formula  symmetry  method  result
Nd5V2O12  #12  ML-r²SCAN  electronic permittivity by r2SCAN 5.02
MgSe2  Pa-3  ML-HSE  electronic permittivity 6.13
C11H9NO2Se  #2  ML-HSE  electronic permittivity 3.18
Ca5Al2Si2N8  #60  ML-r²SCAN  electronic permittivity 4.79
Cu3Mn(SO4)2(OTl)6·3H2O  P63/mmc  ML-r2SCAN+U and HSE06  electronic permittivity 3.71
Tl2InTaS5  #139  ML-r2SCAN and r2SCAN+rVV10  electronic permittivity 8.6
LaAgTeS  #156  ML-r²SCAN  electronic permittivity by r2SCAN 7.61
BaCdGeSe4  #40  ML-r2SCAN and r2SCAN+rVV10  electronic permittivity 5.72